Machine-learning estimates, not calculations

Formula; Theory; Remark; Result
tetragonal Zr3Te (110) grown on cubic NiAl (110); ML-predicted r2SCAN+rVV10; -; work per unit area to separate the interface into two free surfaces 3.67 J/m^2
tetragonal SrNb4O6 (001) grown on cubic RhSi (100); ML-predicted r2SCAN+rVV10; -; work per unit area to separate the interface into two free surfaces 1.42 J/m^2
cubic RuTe2 (100) grown on orthorhombic Ba2PdF6 (100); ML-predicted r2SCAN+rVV10; -; work per unit area to separate the interface into two free surfaces 0.81 J/m^2
cubic YZn (110) grown on cubic TaC (100); ML-predicted r2SCAN+rVV10; -; work per unit area to separate the interface into two free surfaces 2.38 J/m^2
hexagonal Ti2GaC (0001) grown on hexagonal Pt2Si3 (0001); ML-predicted r2SCAN+rVV10; -; work per unit area to separate the interface into two free surfaces 4.42 J/m^2
P-4m2 HgCdTe2(001) [zincblende (100)] on P42/mnm MgSb2O6(001); ML-predicted r2SCAN+rVV10; -; work per unit area to separate the interface into two free surfaces 0.57 J/m^2
tetragonal InGaAs2 (100) [zincblende (110)] grown on cubic CaSe (100); ML-predicted r2SCAN+rVV10; -; work per unit area to separate the interface into two free surfaces 0.36 J/m^2
cubic NbRh3 (110) grown on orthorhombic Sr2GeSe4 (100); ML-predicted r2SCAN+rVV10; this method failed a lab check: work of separation; work per unit area to separate the interface into two free surfaces 1.61 J/m^2
SiO2 (110) (I-42d) grown on cubic Ge (111); ML-predicted r2SCAN+rVV10; -; work per unit area to separate the interface into two free surfaces 1.35 J/m^2
hexagonal MoP (0001) grown on monoclinic Ni3Sn4 (001); ML-predicted r2SCAN+rVV10; -; work per unit area to separate the interface into two free surfaces 3.99 J/m^2
hexagonal ScB2 (11-20) grown on orthorhombic InPO4 (011); ML-predicted r2SCAN+rVV10; this method failed a lab check: work of separation; work per unit area to separate the interface into two free surfaces 1.86 J/m^2
tetragonal Ba2HfS4 (110) grown on orthorhombic Ag2BaSnS4 (010); ML-predicted r2SCAN+rVV10; -; work per unit area to separate the interface into two free surfaces 0.69 J/m^2
cubic Ni (110) grown on cubic YZn (111); ML-predicted r2SCAN+rVV10; -; work per unit area to separate the interface into two free surfaces 3.76 J/m^2
Cu (001)/CaO (110) stack; ML-predicted r2SCAN+rVV10; this method failed a lab check: a work of adhesion's change between two substrates; reversible work per unit area to separate the interface into two free surfaces 1.64 J/m^2
hexagonal Al5C3N (0001) grown on cubic PbS (100); ML-predicted r2SCAN+rVV10; -; work per unit area to separate the interface into two free surfaces 0.67 J/m^2
I41md TaP(001) on Fm-3m SrTe(100); ML-predicted r2SCAN+rVV10; this method failed a lab check: work of separation; work per unit area to separate the interface into two free surfaces 1.54 J/m^2
cubic PdAs2 (110) grown on cubic CdS (110); ML-predicted r2SCAN+rVV10; this method failed a lab check: work of separation; work per unit area to separate the interface into two free surfaces 1.01 J/m^2
cubic LaSb (100) grown on tetragonal FePt (101); ML-predicted r2SCAN+rVV10; -; work per unit area to separate the interface into two free surfaces 2.17 J/m^2
Pm-3n Nb3Au(100) on Fm-3m NaCl(100); ML-predicted r2SCAN+rVV10; this method failed a lab check: work of separation; work per unit area to separate the interface into two free surfaces 0.63 J/m^2
tetragonal CuAl2 (211) grown on orthorhombic LaRh (001); ML-predicted r2SCAN+rVV10; -; work per unit area to separate the interface into two free surfaces 2.7 J/m^2
Co (0001)/ZrN (001) stack; ML-predicted r2SCAN+rVV10; this method has passed no lab check, and failed one on pairs that react; reversible work per unit area to separate the interface into two free surfaces 2.91 J/m^2
CuZn(110) on AlF3(11−20) (rhombohedral trifluoride structure); ML-predicted r2SCAN+rVV10; this method failed a lab check: a work of adhesion's change between two substrates; reversible work per unit area to separate the interface into two free surfaces 0.27 J/m^2
hexagonal Nb3S4 (11-20) grown on orthorhombic Ba2ZnBi2 (110); ML-predicted r2SCAN+rVV10; this method failed a lab check: work of separation; work per unit area to separate the interface into two free surfaces 0.92 J/m^2
P63/mmc Cd(0001) on Fm-3m KI(110); ML-predicted r2SCAN+rVV10; this method failed a lab check: work of separation; work per unit area to separate the interface into two free surfaces 0.28 J/m^2
AgMg (110)/LiTaO3 (11−20) stack; ML-predicted r2SCAN+rVV10; this method failed a lab check: a work of adhesion's change between two substrates; reversible work per unit area to separate the interface into two free surfaces 1.33 J/m^2
Fm-3m PtSn2(111) on Cmce Ga(001); ML-predicted r2SCAN+rVV10; -; work per unit area to separate the interface into two free surfaces 1.25 J/m^2
Bi (0001)/corundum-type In2O3 (11−20) stack; ML-predicted r2SCAN+rVV10; this method failed a lab check: a work of adhesion's change between two substrates; reversible work per unit area to separate the interface into two free surfaces 0.52 J/m^2
cubic PrHg (110) grown on TaN (10-11) (P-6m2); ML-predicted r2SCAN+rVV10; -; work per unit area to separate the interface into two free surfaces 2.87 J/m^2
monoclinic Cu6Sn5 (001) grown on tetragonal K2PtCl4 (201); ML-predicted r2SCAN+rVV10; this method failed a lab check: work of separation; work per unit area to separate the interface into two free surfaces 0.39 J/m^2
Im-3m Fe(110) on P63/mmc LaSeF(10-14); ML-predicted r2SCAN+rVV10; this method failed a lab check: work of separation; work per unit area to separate the interface into two free surfaces 1.6 J/m^2
Co (0001)/VC (001) stack; ML-predicted r2SCAN+rVV10; this method has passed no lab check, and failed one on pairs that react; reversible work per unit area to separate the interface into two free surfaces 3.45 J/m^2
Im-3m W(110) on P-4m2 InGaP2(112) [zincblende (110)]; ML-predicted r2SCAN+rVV10; this method failed a lab check: work of separation; work per unit area to separate the interface into two free surfaces 3.06 J/m^2